Approximate values from a learned model for known or invented materials (not calculations)

formula & space group & system & functional & remark & result \\
\hline
MnSnGe & Pc & - & ML-r2SCAN meta-GGA & - & estimated band-gap energy 0.00 eV \\
BaF$_2$ (111) deposited on MgB$_7$ (011) & - & - & ML-r²SCAN+rVV10 with HSE06 band edges & - & VBO (BaF$_2$ relative to MgB$_7$) -4.80 eV \\
InGeTe$_3$ & P$\bar{3}$1m, No. 162 & - & ML-DD-r²SCANH with spin-orbit coupling & - & estimated band-gap energy 0.87 eV \\
Cs$_2$Mn$_3$S$_4$ & Ibam, No. 72 & - & ML-r2SCAN meta-GGA & - & electronic dielectric permittivity ε$_{el}$ (r2SCAN meta-GGA) 4.47 \\
CuZn$_2$GaSe$_4$ & I$\bar{4}$2m, No. 121 & Mg substitutional on Cu (MgCu) & ML-r²SCAN with HSE06 band edges & further charges may be stable & (+/0) CTL above the VBM 1.78 eV \\
a-Mg-Ta-O-N (cation ratio Mg:Ta = 90:10, N/(N+O) = 0.19) & - & - & ML-r2SCAN meta-GGA & a learned potential made the glass & ε$_s$ 12.0 \\
SbKrF$_7$ & P2$_1$/c, No. 14 & - & ML-r²SCAN+rVV10 & - & G 7.2 GPa \\
NbSb$_2$O$_6$F$_3$ & R$\bar{3}$m, No. 166 & - & ML-r2SCAN meta-GGA & - & m$_e$* 0.61 m₀ \\